Machine-learning estimates, not calculations

Formula & Space group & Case & Functional & Migration barrier [eV] \\
\hline
cubic ZnTe & #216 & As_{i} migration, zinc-blende, q=+3 & surrogate hybrid DFT (HSE06) & 1.05 \\
cubic MgO & #225 & Co_{i} migration, rock-salt, q=+2 & ML-predicted DFT (r2SCAN) & 0.6 \\
hexagonal SiC & #186 & V_{C}-mediated Cr_{C} diffusion, 4H, q=-2 & surrogate hybrid DFT (HSE06) & 4.19 \\
ZrO2 & P42/nmc & Te migration by the vacancy mechanism, tetragonal, on O's site, paired with a vacancy of O, charge 0 & surrogate hybrid DFT (HSE06) & 3.16 \\
trigonal GeO2 & #152 & Cr_{i} migration, α-quartz, q=+1 & ML-DFT (r2SCAN) & 0.29 \\
orthorhombic HfO2 & #29 & V_{Hf}-mediated Y_{Hf} diffusion, polar orthorhombic, q=-5 & ML-hybrid DFT (HSE06) & 2.93 \\
monoclinic Ga2O3 & #12 & C_{i} migration, β-phase, q=-2 & ML-DFT (r2SCAN) & 1.52 \\
CdTe & F-43m & C migration by the interstitial mechanism, zinc-blende, charge +2 & ML-predicted DFT (r2SCAN) & 0.75 \\
hexagonal ZnO & #186 & Ag_{i} migration, wurtzite, q=+2 & estimated hybrid DFT (HSE06) & 0.59 \\
rhombohedral TaLiO3 & #161 & Co_{i} migration, rhombohedral, q=0 & estimated DFT (r2SCAN) & 0.84 \\
cubic ZnS & #216 & Sb_{i} migration, zinc-blende, q=+1 & surrogate DFT (r2SCAN) & 0.75 \\
TiC & Fm-3m & Fe migration by the vacancy mechanism, rock-salt, on Ti's site, paired with a vacancy of Ti & ML-predicted DFT (r2SCAN) & 4.37 \\
CaF2 & Fm-3m & As migration by the interstitial mechanism, fluorite-type, charge +1 & ML-estimated DFT (r2SCAN) & 1.24 \\
cubic Ge & #227 & Ti_{i} migration, diamond-cubic, q=0 & estimated hybrid DFT (HSE06) & 1.11 \\
Sc2O3 & Ia-3 & Fe migration by the vacancy mechanism, bixbyite, on Sc's site, paired with a vacancy of Sc, charge -2 & surrogate DFT (r2SCAN) & 2.34 \\
cubic BAs & #216 & Ru_{i} migration, zinc-blende, q=0 & ML-DFT (r2SCAN) & 1.8 \\
SnO2 & P42/mnm & Pd migration by the interstitial mechanism, rutile, charge 0 & estimated DFT (r2SCAN) & 0.33 \\
hexagonal AlN & #186 & Fe_{i} migration, wurtzite, q=+3 & ML-predicted DFT (r2SCAN) & 2.1 \\
cubic GaAs & #216 & O_{i} migration, zinc-blende, q=0 & estimated DFT (r2SCAN) & 1.98 \\